Estimates, from a fitted model

For each compound: ML-estimated volume per atom [Å³]; ML-estimated thermal conductivity [W/mK]
RbSi6GeN3Cl18, 27.4 0.85
Ga0.15C0.85, 9.84 72
CsAuGe2, 33.3 1.01
BaCuCl4, 26.0 0.94
Sr0.25Ba0.75Cu1.97As2, 20.5 9.8
TmAl12 (Fm-3m), 17.75 47.3
CoIrH12O6F6, 9.25 1.88
C6H5O8Eu, 10.82 2.38
FeH6C2N5F4, 9.97 1.78
Cr2Cu3H2O10, 11.61 2.24
Tb0.99Ce0.01Te3, 29.5 23.2
Cd2Co3Te2, 19.01 2.82
AsH5C2O2F6, 10.78 1.11
Ce2YGe6Rh3Au, 18.80 5.1
Se3Cl2, 28.5 0.97
Ce4Sb2Sn, 31.2 1.10
Li2V0.02TeMo2P1.98O14, 12.51 1.98
Al2CdHg4Te8, 31.8 0.57
Ba3Ta6Ge4O26, 14.39 2.54
CsBaGa3F12, 14.65 1.34
Nd5P2O10Cl, 15.27 1.67
ErGe2Os2, 17.34 11.4
Tl2H4FeC5O3N6, 14.30 1.21
RbNb3AgCl9, 23.9 0.87
CsTmSCl2O3, 23.8 1.06
Ce0.92La0.08Br3, 30.9 0.74
Sr3CoAu, 34.1 0.92
Ba2Pr4Cl9O2, 25.5 0.94
CaZrPd, 23.1 19.1
TiCu2Sn, 15.14 20.0
LiAg2As3H2O10, 12.23 1.31
Eu4Cl6Se, 26.6 1.14